A fitted model's guesses for real and hypothetical materials (not simulated directly)

With ML-r2SCAN+rVV10 with HSE06 band edges, we obtain for Pd(111) on top of berlinite-type AlPO4(10−12) an electron barrier height of 3.44 eV. Calculations on a Mn_{Cu} center in CuMnGaS3 (Cm) with ML-r2SCAN with HSE06 band edges (remark: further charges may be stable) yield a donor level (+/0) above Ev of 1.95 eV. With ML-r²SCAN, we obtain for Mg in Cu at 900 K a grain boundary segregation free energy of -0.44 eV. Calculations on the KxAg1−xNbO3 (x = 0.5)–KNbxSb1−xO3 (x = 0.25) heterointerface, strained to PbSnO3 (001) with an ML model of a dielectric-dependent hybrid + spin-orbit coupling (remark: this method failed a lab check) yield a valence band step from KNb0.25Sb0.75O3 to K0.5Ag0.5NbO3 of 0.56 eV. Calculations on the (10-11) surface of Ni6Sb (R-3m) with ML-r²SCAN yield a work function of 4.52 eV. Calculations on an Al_{Ti} center in BT4 (Pmmn) with ML-HSE06 (remark: further charges may be stable) yield a donor level (+/0) above Ev of 0.91 eV. Calculations on a Na_{Ga} center in Na2GaH5 (I4_1/amd) with ML-HSE06 (remark: further charges may be stable) yield a donor level (+/0) above Ev of 1.33 eV. With ML-r²SCAN, we obtain for the Ti3Pt–amorphous ZrO2 interface (remark: a learned potential made the glass) an unrelaxed work of separation of 4.12 J/m^2. Calculations on C24H28LiN8LaS4 (I-4) with ML-r2SCAN+rVV10 yield an average electron effective mass of 6.7 m_e. With ML-r2SCAN+rVV10, we obtain for diyttrium dioxide sulfide (P-3m1) (temperature: 300) a direction-averaged phonon thermal conductivity of the isotopically pure crystal at room temperature from the Boltzmann transport equation with r2SCAN of 18.2 W m⁻¹ K⁻¹. Calculations on Sr4GaSn (C2/c) with ML-r²SCAN yield a Drude plasma frequency of 1.78 eV. With ML-RPBE, we obtain for the (101) facet of Ti2Au2Ga (P4_2/mnm) an O adsorption energy (RPBE) of -1.87 eV. Calculations on the InxGa1−xAs (x = 0.75)–AlAs heterointerface, strained to InP (110) with ML-HSE06 + spin-orbit coupling (remark: this method failed a lab check) yield a conduction band step from In0.75Ga0.25As to AlAs of 0.80 eV. With ML-r²SCAN, we obtain for Ca2Ni15Cu2 (R-3m) a Drude plasma frequency of 3.54 eV. Calculations on cubic NaI(100)/tetragonal Cu2CdSnS4(001) with ML-r2SCAN+rVV10 (remark: this method failed a lab check) yield an ideal work of separation of 0.39 J/m^2. With ML-r2SCAN+rVV10, we obtain for CaHo2ZrAs3P (P2/m) a Drude plasma frequency of 1.92 eV. With ML-r²SCAN, we obtain for GaZr7N8 (Fm-3m) a shear elastic modulus of 137 GPa. Calculations on AgScSeS (P3m1) with ML-r2SCAN+rVV10 yield a static dielectric constant ε0 of 17.2. Calculations on AgBiSnS3 (P21/m) with ML-r²SCAN yield a high-frequency dielectric constant ε∞ (r2SCAN) of 11.9. Calculations on orthorhombic YAlO3(100)/cubic SrO(100) with ML-r2SCAN+rVV10 with HSE06 band edges yield a valence band step from SrO to YAlO3 of -1.41 eV. Calculations on a Sr_{Ag} center in AgCuIn2S4 (I-42m) with ML-HSE06 (remark: further charges may be stable) yield a donor level (+/0) above Ev of 1.05 eV. Calculations on Sr(111) on MgTiO3(10−14) (ilmenite structure) with ML-r2SCAN+rVV10 (remark: this method failed a lab check) yield an ideal work of separation of 1.20 J/m^2. With ML-r2SCAN+rVV10, we obtain for Tl(0001) on top of fluorite-type CaF2(111) (remark: this method failed a lab check) an ideal work of separation of 0.28 J/m^2. Calculations on the GaAs–Al0.1875Ga0.8125As0.5P0.5 heterointerface, strained to AlP (001) with ML-HSE06 + spin-orbit coupling (remark: this method failed a lab check) yield a conduction band step from GaAs to Al0.1875Ga0.8125As0.5P0.5 of 0.01 eV.